A fitted model's guesses for known or invented materials (not first-principles results)

When amorphous Ta48La29Y17Si6 oxide is calculated with ML-r²SCAN with HSE06's shift (remark: a learned potential made the glass; this method failed a lab check), the estimated E_Tauc is 5.06 eV.
When Zr2Si on ZnO(000-1) is calculated with ML-r²SCAN with HSE06 band edges (remark: this method failed a lab check), the Ec − EF at the interface is 0.13 eV.
We ran ML-RPBE on the Pd3SnSr (001) surface (Imma, #74) and found that its adsorption energy of atomic oxygen at the GGA-RPBE level is 0.34 eV.
When the (1-11) surface of C10H8N2S (P-1) is calculated with ML-r²SCAN+rVV10, the ionisation energy is 5.38 eV.
We ran ML-DFT-HSE06 on N2Na8Te17Y10 (Cm, #8) and found that its estimated bandgap is 1.39 eV.
We ran ML-r²SCAN+rVV10 on glassy WO3–MgO (77 mol% WO3, 23 mol% MgO) (remark: a learned potential made the glass) and found that its density is 5.37 g/cm^3.
When NiO6TeZn2 (C2/c, #15) is calculated with ML-DFT-r2SCAN, the B0 is 150 GPa.
We ran ML-DFT-r2SCAN on the CsCuP2S6 (112) surface (I4/mcm, #140) and found that its surface energy γ is 0.10 J/m².
When HfNbTiZn (P4mm, #99) is calculated with ML-DFT-r2SCAN, the ΔHf is -0.08 eV per atom.
We ran ML-r²SCAN with HSE06 band edges on the YAg/InAlP2(001) interface (remark: this method failed a lab check) and found that its Ec − EF at the interface is 0.73 eV.
When the In3MnRh4 (211) surface (Im-3m, #229) is calculated with ML-DFT-r2SCAN, the surface energy γ is 1.76 J/m².
When a CuAu(101) coating on ZrSiO4(101) is calculated with ML-r²SCAN+rVV10 with HSE06 band edges, the Ec − EF at the interface is 3.38 eV.
We ran ML-DFT-r2SCAN on the Au12Cu3Zn (001) surface (P4/mmm, #123) and found that its vacuum work function is 4.87 eV.
We ran ML-DFT-r2SCAN on crystalline HfTaMg2/HfSiO4 (remark: a learned potential made the glass) and found that its work per unit area to separate the interface without relaxation is 2.14 J/m².
We ran an ML model of a dielectric-dependent hybrid with spin–orbit coupling on BaSnO3/Ca0.5Pb0.5SnO3 on CaSnO3(001) (remark: this method failed a lab check) and found that its band offset VBM(BaSnO3) − VBM(Ca0.5Pb0.5SnO3) is -1.47 eV.
When the (010) surface of La2NCl3 (Ibam) is calculated with ML-DFT-r2SCAN, the ionisation energy is 6.35 eV.
When the Al0.5625Ga0.4375As0.8125P0.1875/In0.625Al0.375As0.5625P0.4375 heterojunction (substrate: InP(110)) is calculated with ML-HSE06 with spin–orbit coupling (remark: this method failed a lab check), the band offset VBM(Al0.5625Ga0.4375As0.8125P0.1875) − VBM(In0.625Al0.375As0.5625P0.4375) is 0.17 eV.
When tetragonal PbTiO3(210)/hexagonal Ru2B3(10-10) is calculated with ML-r²SCAN+rVV10 (remark: this method failed a lab check), the work per unit area to separate the interface into two free surfaces is 2.03 J/m².
When Si0.6B0.4O1.8 on top of GaN is calculated with ML-r²SCAN with hybrid band edges (remark: a learned potential made the glass; this method failed a lab check), the band offset CBM(Si0.6B0.4O1.8) − CBM(GaN) is 4.38 eV.
When Cd8H9N3O (P2, #3) is calculated with ML-r²SCAN+rVV10, the modulus of elasticity in shear is 12.9 GPa.
When Ba2NiF6 (P-3m1) is calculated with ML-r²SCAN+U, the effective mass of holes is 17.6 m_0.
When WC-type molybdenum phosphide is calculated with ML-DFT-r2SCAN, the orientation-averaged linear expansion coefficient α(300 K) is 5.8 10⁻⁶/K.
When the L21 Co2FeSi (211) surface is calculated with ML-DFT-r2SCAN, the vacuum work function is 4.42 eV.
We ran ML-DFT-r2SCAN on B2Mn2Rh5Zn (P4/mbm, #127) and found that its electron-phonon resistivity at 300 K is 33.8 uOhm cm.
We ran ML-r²SCAN+rVV10 on the (100) surface of AuZn2Bi (P21/m) and found that its surface energy γ is 0.61 J/m².
When Fe2P2Y (I4/mmm, #139) is calculated with ML-DFT-r2SCAN, the electron-phonon resistivity at 300 K is 27.9 uOhm cm.
When Cu4Sm3Sn4 (Immm, #71) is calculated with ML-DFT-r2SCAN, the ΔHf is -0.60 eV per atom.
We ran ML-DFT-r2SCAN on the AgAl6Ba3Pt4 (021) surface (Cmcm, #63) and found that its surface energy γ is 0.90 J/m².
We ran ML-DFT-r2SCAN on Mn5Co6Sb (Immm) and found that its plasma frequency is 2.65 eV.
When Sc6MoS12 (R-3m) is calculated with ML-DFT-HSE06, the electronic contribution to the dielectric constant is 9.9.
We ran ML-r²SCAN+rVV10 with HSE06 band edges on the rhombohedral Sr2NBr(10-14)/rhombohedral CaPtF6(01-12) heterojunction and found that its band offset VBM(Sr2NBr) − VBM(CaPtF6) is 3.07 eV.
When C8H20Cl2N2O3V (P-1, #2) is calculated with ML-r²SCAN+rVV10, the electron band mass is 28 m_0.